monoclinic AsF12PSe (space group #4), at T = 300 K by ML-r²SCAN+rVV10 => isotopically pure lattice thermal conductivity 0.57 W/(m K)
triclinic BaFeLiPd2Sn3 (space group #2) by ML-r²SCAN => plasma frequency 2.51 eV
K2CeScS4 (space group P2/m) by ML-r²SCAN+rVV10 => hole mass 37 m_e
hexagonal Fe2Nb (space group #191) by ML-r²SCAN, quasi-harmonic to first order => mean linear thermal expansion at 300 K by r2SCAN 7.9 10⁻⁶/K